Neural-network predictions for possibly hypothetical materials (not simulated directly).

Compound, Space group, System, Method, Remark, Result
MgCl₂(0001)/WO₃(001) interface, -, -, ML-r2SCAN+rVV10 with HSE06 band edges, -, valence band offset (MgCl₂ relative to WO₃) -0.13 eV
Sr₄SiSe₂, Amm2, -, "ML-r2SCAN+rVV10, from the Fermi surface", -, ⟨ω_p⟩ 0.62 eV
Co₃Ni₂Mn(113) surface, P4/mmm, -, ML-RPBE, -, RPBE ΔE_ads(*S) -2.01 eV
TlSmSe2, R-3m, -, ML-DFT (r2SCAN), 4f levels left out, predicted bandgap energy 1.51 eV
BiTlSi₂O₆(010) surface, P-1, from the bulk band edges, ML-hybrid DFT (HSE06), -, ionisation energy 6.40 eV
magnesium selenide, P6₃mc, -, ML-HSEsol, without LO-TO splitting, highest phonon wavenumber at q = 0 (without LO–TO splitting) 302 cm-1
SrMnS₂O₈, R-3, -, ML-r2SCAN+U, -, E_form -2.14 eV/atom
WSc₂AgO₆, C2/m, -, ML-DFT (r2SCAN), -, bulk elastic modulus 125 GPa